Estimates for ideal, clean interfaces

At the ML-r2SCAN+rVV10 level, the body-centered cubic Mo(110)/monoclinic Ta₂Te₃(201̄) interface shows an interfacial work of separation of 1.64 J/m^2.
According to ML-r2SCAN+rVV10, the tetragonal Pd₄Se(100)/orthorhombic Ir₂Si(010) interface has an interfacial work of separation of 3.76 J/m^2.
At the ML-r2SCAN+rVV10 level, the hexagonal NbN(101̄2)/hexagonal Nb₂GaC(101̄0) interface shows an interfacial work of separation of 2.51 J/m^2.
At the ML-r2SCAN+rVV10 level, P4/mbm Nb3B2(100) on P41212 Ti5Si4(100) shows an interfacial work of separation of 5.02 J/m^2.